Y diffusing interstitially in Y₈Sn₅Sb (I4̄, tetragonal) (path: the easiest) was studied in ML-r2SCAN on a learned potential's paths, where its activation barrier for hopping equals 0.93 eV. Within ML-r2SCAN on a learned potential's paths, Ca diffusion via vacancies in BaCa₈ (I4/mmm, tetragonal) (path: the easiest) is found to have an activation barrier for hopping of 0.34 eV. O diffusion via vacancies in CdTa₂O₆ (Pnma, orthorhombic) (ion charge: -2, path: the easiest) was studied in ML-r2SCAN on a learned potential's paths, where its activation barrier for hopping equals 0.90 eV. Al migration by the vacancy mechanism in Nb5Ga2Al15 (Cmmm) (path: the easiest) was studied in ML-r2SCAN on a learned potential's paths, where its activation barrier for hopping equals 0.81 eV. Te diffusion via vacancies in MgGe₂B₄Te₈S (R3̄m, rhombohedral) (ion charge: -2, path: the easiest) was studied in ML-r2SCAN+rVV10 on a learned potential's paths, where its activation barrier for hopping equals 1.38 eV. Within ML-r2SCAN on a learned potential's paths, Ga diffusion via vacancies in GaAs (F4̄3m, cubic) (ion charge: 3, path: the easiest) is found to have an activation barrier for hopping of 1.90 eV. Within ML-r2SCAN on a learned potential's paths, Ca diffusion via vacancies in CaNbO₄ (P1̄, triclinic) (ion charge: 2, path: the easiest) is found to have an activation barrier for hopping of 1.51 eV. Ga diffusing interstitially in RuPdGaAl (Pmmm, orthorhombic) (path: the easiest) was studied in ML-r2SCAN on a learned potential's paths, where its activation barrier for hopping equals 0.54 eV. C diffusion via vacancies in RbCO₂N₅ (Cc, monoclinic) (ion charge: 3, path: the easiest) was studied in ML-r2SCAN on a learned potential's paths, where its activation barrier for hopping equals 1.23 eV. N diffusing interstitially in ZrMo₂N₄ (Pbcn, orthorhombic) (path: the easiest) was studied in ML-HSE06 on a learned potential's paths, where its activation barrier for hopping equals 1.39 eV. Within ML-r2SCAN on a learned potential's paths, Be diffusing interstitially in MgBeSe₂ (Cm, monoclinic) (ion charge: 1, path: the easiest) is found to have an activation barrier for hopping of 0.57 eV. Within ML-r2SCAN on a learned potential's paths, Ge diffusion via vacancies in Ba₃Ir₂Ge₄ (C2/m, monoclinic) (path: the easiest) is found to have an activation barrier for hopping of 1.82 eV. Within ML-r2SCAN on a learned potential's paths, Ga migration by the vacancy mechanism in Ta4Ga10NiRh2 (Aea2) (path: the easiest) is found to have an activation barrier for hopping of 0.57 eV. Tm diffusion via vacancies in TmRhSn (P6̄2m, hexagonal) (path: the easiest) was studied in ML-r2SCAN on a learned potential's paths, where its activation barrier for hopping equals 2.24 eV. Bi migration by the vacancy mechanism in Hg3Bi4Sb2 (Amm2) (path: the easiest) was studied in ML-r2SCAN+rVV10 on a learned potential's paths, where its activation barrier for hopping equals 0.62 eV. Within ML-r2SCAN on a learned potential's paths, Rb diffusing interstitially in RbBrO₄ (Pnma, orthorhombic) (ion charge: 2, path: the easiest) is found to have an activation barrier for hopping of 0.31 eV. Ni diffusion via vacancies in Ca₂NiB (Fmmm, orthorhombic) (path: the easiest) was studied in ML-r2SCAN on a learned potential's paths, where its activation barrier for hopping equals 1.35 eV. O diffusion via vacancies in maximum microcline (KAlSi₃O₈) (ion charge: -2, path: the easiest) was studied in ML-HSE06 on a learned potential's paths, where its activation barrier for hopping equals 0.94 eV. Within ML-r2SCAN on a learned potential's paths, B migration by the vacancy mechanism in In2B3 (P21/c) (path: the easiest) is found to have an activation barrier for hopping of 1.48 eV. Sn migration by the interstitial mechanism in SnInS2 (I-42d) (charge: 1, path: the easiest) was studied in ML-HSE06 on a learned potential's paths, where its activation barrier for hopping equals 0.36 eV. Ca diffusion via vacancies in Ca₂C₂Te (C2/m, monoclinic) (ion charge: 3, path: the easiest) was studied in ML-HSE06 on a learned potential's paths, where its activation barrier for hopping equals 0.79 eV. Within ML-r2SCAN on a learned potential's paths, O migration by the vacancy mechanism in Mg2O(CN2) (P4/mmm) (charge: -2, path: the easiest) is found to have an activation barrier for hopping of 1.89 eV. Within ML-r2SCAN+rVV10 on a learned potential's paths, Ge diffusion via vacancies in Ge(BrO₃)₂ (P2₁/c, monoclinic) (ion charge: 2, path: the easiest) is found to have an activation barrier for hopping of 1.87 eV. Within ML-HSE06 on a learned potential's paths, Sc diffusion via vacancies in KScTeS (R3m, rhombohedral) (ion charge: 2, path: the easiest) is found to have an activation barrier for hopping of 1.43 eV. Cl migration by the interstitial mechanism in TlUO3Cl (P21/m) (charge: 2, path: the easiest) was studied in ML-HSE06 on a learned potential's paths, where its activation barrier for hopping equals 0.55 eV. La diffusion via vacancies in LaCoTeO₆ (P312, trigonal) (ion charge: 3, path: the easiest) was studied in ML-HSE06 on a learned potential's paths, where its activation barrier for hopping equals 2.57 eV. O migration by the vacancy mechanism in CaTiO3 (Pm-3m) (charge: -2, path: the easiest) was studied in ML-r2SCAN on a learned potential's paths, where its activation barrier for hopping equals 0.49 eV. Ag diffusing interstitially in AgCoO₂ (R3̄m, rhombohedral) (ion charge: 1, path: the easiest) was studied in ML-r2SCAN on a learned potential's paths, where its activation barrier for hopping equals 0.20 eV. Cl migration by the vacancy mechanism in ScMoO4Cl (C2/m) (charge: -1, path: the easiest) was studied in ML-HSE06 on a learned potential's paths, where its activation barrier for hopping equals 1.07 eV. Ta diffusion via vacancies in Ta₅Al₃ (I4/mcm, tetragonal) (path: the easiest) was studied in ML-r2SCAN on a learned potential's paths, where its activation barrier for hopping equals 1.19 eV. Within ML-r2SCAN on a learned potential's paths, Te diffusing interstitially in V₂CTe₂ (R3̄m, rhombohedral) (path: the easiest) is found to have an activation barrier for hopping of 0.34 eV. Mg migration by the interstitial mechanism in MgS (F-43m) (charge: 2, path: the easiest) was studied in ML-r2SCAN on a learned potential's paths, where its activation barrier for hopping equals 1.04 eV.